Neither calculated nor measured, every value below is a machine-learned model's estimate of what the named method would find. Some random noise has been added.

ML-estimated HSE06 | the nearest-neighbour pair of one Fe atom in place of a host Ge atom and Cd occupying one Si site in SiGe, ordered as zinc blende (the real alloy is random) | pair binding energy (energy of the isolated neutral defects minus that of the neutral pair) | about 0.38 eV
Checked the ML-estimated r2SCAN+rVV10 relaxed separation work for NiAl(110)/Ti-ended aluminium diboride-type TiB2(0001) with 0.44 ML of C between film and substrate (remark: this method has passed no lab check, and failed one on pairs that react) and got 3.9 J/m2.
Going by ML-estimated HSE06, the binding energy (energy released when two neutral defects form a neutral pair) for Fe at an interstitial site and the Sn_Ge substitutional defect on neighbouring sites in Ge (Fd-3m) should be 0.2 eV.
Within the ML-estimated r2SCAN+rVV10 approximation, the relaxed separation energy per unit area for a layer of Pt(001) on a substrate of wolframite-type InTaO4(010) with B at 7.0 atoms per nm² sandwiched between them (remark: this method failed a lab check: a work of adhesion's change between two substrates) takes the value 2.4 J/m².
The neutral-pair binding energy obtained with ML-estimated HSE06 for the As vacancy paired with one O atom in place of a host As atom at nearest-neighbour distance in zinc-blende GaAs is about 1.5 eV.
Within the ML-estimated HSE06 approximation, the association energy (energy released on pairing, with all species neutral) for interstitial Ta and As on the Te sublattice on neighbouring sites in CdTe (F-43m) takes the value 2.29 eV.
In ML-estimated HSE06, the binding energy (drop in energy from two distant neutral defects to one neutral pair) associated with the nearest-neighbour pair of one F atom in an interstitial position and vanadium at a site normally held by Ge in germanium is about 1.9 eV.
The ML-estimated HSE06 value of the neutral-pair binding energy (positive when the pair is more stable than its separate neutral parts) for a pair of adjacent defects in germanium comprising a single N atom replacing Ge and interstitial Cu is 1.80 eV.
With exchange and correlation described by ML-estimated r2SCAN+rVV10, the relaxed adhesion energy (work per area to split the interface, minimized over which surface keeps the impurity) for Al(001) deposited over 9.2 N atoms per square nanometre on HfSi2(111) (C49 structure) (remark: this method has passed no lab check, and failed one on pairs that react) is 1.21 J/m².
Method: ML-estimated HSE06; property: defect binding energy (pair and separate parts all uncharged, positive means bound); structure: the Hf interstitial immediately neighbouring substitutional Mn on the Mo site in bulk 2H-MoS2; value: 1.0 eV.
